Approximate values: calculated results with some random noise added.

Based on approximate r2SCAN with hybrid band edges, the electron barrier for amorphous Sc0.8Ti0.2O1.6 on Si (remark: a learned potential made the glass; this method failed its lab check) is estimated at about 1.6 eV.
We report the approximate r2SCAN with HSE06 band edges electron barrier for a ScGa2 contact on 6H-SiC(000-1) (remark: this method failed its lab check) as 1.39 eV.
The short answer is that the approximate r2SCAN+rVV10 with HSE06 band edges electron barrier for Mg3NF3(100) with an Al(100) overlayer (remark: this method failed a lab check: a barrier's change between two metals on one substrate) is 1.9 eV.
Checked the approximate r2SCAN+rVV10 with HSE06 band edges electron barrier for RuSi(100) with a PdCoO2(0001) overlayer (remark: this method failed a lab check: a barrier's change between two metals on one substrate) and got 0.51 eV.
In the approximate r2SCAN+rVV10 with HSE06 band edges description of CuAu(101) on a BeO(10−10) substrate, the electron barrier is about 5.6 eV.
The predicted electron barrier for Lu2Si2O7(110) with a FePt(100) overlayer (remark: this method failed a lab check: a barrier's change between two metals on one substrate), using approximate r2SCAN+rVV10 with HSE06 band edges, is about 1.67 eV.
For K on BeTe(001) (remark: this method failed a lab check: a barrier's change between two contacts on one III–V crystal; this method failed a lab check: a barrier's change between two nitrides or other such compounds on Si or Ge), we find the approximate r2SCAN with HSE06 band edges electron barrier to be 2.28 eV.
System: the Ga2Mg2O5/4H-SiC interface (remark: a learned potential made the glass; this method failed a lab check: barrier for electrons); functional: approximate r2SCAN with hybrid band edges; electron barrier: about -1.0 eV.
If you need the electron barrier for a Sc3CoC4 contact on ZnTe(001) (remark: this method failed its lab check), approximate r2SCAN with HSE06 band edges gives 1.55 eV.
System: the Ge0.6Mg0.4O1.6/4H-SiC interface (remark: a learned potential made the glass; this method failed a lab check: barrier for electrons); functional: approximate r2SCAN with hybrid band edges; electron barrier: -0.3 eV.
The approximate r2SCAN+rVV10 with HSE06 band edges functional places the electron barrier for Mg(0001) on a NaCl(110) substrate at about 2.15 eV.
Evaluating the electron barrier for Gd on Si(110) (remark: 4f levels left out) with approximate r2SCAN with HSE06 band edges gives 0.36 eV.
Within the approximate r2SCAN with HSE06 band edges approximation, the electron barrier for a Zr5Si3 contact on InAlP2(110) (remark: this method failed a lab check: a barrier's change between two contacts on one III–V crystal; this method failed a lab check: a barrier's change between two nitrides or other such compounds on Si or Ge) takes the value about 0.4 eV.
The approximate r2SCAN with hybrid band edges number for the electron barrier of the Ta2O5/InGaAs2 interface (remark: a learned potential made the glass; this method failed its lab check) is about 2.43 eV.
Within approximate r2SCAN with HSE06 band edges, the electron barrier for Ru on BAs(001) (remark: this method failed a lab check: a barrier's change between two contacts on one III–V crystal; this method failed a lab check: a barrier's change between two nitrides or other such compounds on Si or Ge) comes to about 1.25 eV.
For Sb(0001) on SnO(001) (litharge structure), we find the approximate r2SCAN+rVV10 with HSE06 band edges electron barrier to be 0.46 eV.
The approximate r2SCAN+rVV10 with HSE06 band edges functional places the electron barrier for monoclinic HfO2(10-1) with a Pt3Te4(0001) overlayer (remark: this method failed a lab check: a barrier's change between two metals on one substrate) at 3.41 eV.
